These calculated values have been blurred a little, so none is exact

{"compound": "InP", "space_group": "F-43m", "system": "-4 state of Ca_In with a neighbouring V_In, zinc-blende", "method": "approximate HSE06", "remark": "The guest and the vacancy have formal charges of one sign, so they may repel, and be kept together only by the definition", "migration barrier (in all three dimensions) [eV]": 1.8}